Crystal  Symmetry  System  Method  Remark  Result
Zr₃O₃N₂  No. 8  antisite O on the N sublattice (ON)  ML-DFT-HSE06  further charges may be stable  transition level above valence band (+1/0) 3.87 eV
Na₂W₄O₁₃  No. 2  -  ML-DFT-r2SCAN  -  mean electron effective mass 1.57 electron masses
a-W₁₄.₈Si₅.₄Zr₅.₄Ti₂.₈O₇₁.₆  -  -  ML-r2SCAN+rVV10  a learned potential made the glass  Young's modulus 48.7 GPa
(110) TiV₂Cu surface  No. 139  -  ML-r2SCAN+rVV10  -  surface energy 2.47 J/m²
LaCu₃Al₂  No. 65  -  ML-DFT-r2SCAN  -  resistivity at 300 K 17.8 μΩ cm
YGaN2  Pna21  Y vacancy  an ML model of the study of a defect (r2SCAN, against HSE06's band edges, with one trapped carrier's self-interaction removed)  further charges may be stable  defect's formation energy in mid-gap, under the growth that favours it 4.77 eV
Al₃Sc(111)/Y-terminated YB₂(0001)  -  -  ML-r2SCAN+rVV10  this method failed a lab check  work of separation 2.44 J/m²
(112) VCrCo₂Si₂ surface  No. 11  -  ML-DFT-PBEsol  -  work function 4.83 eV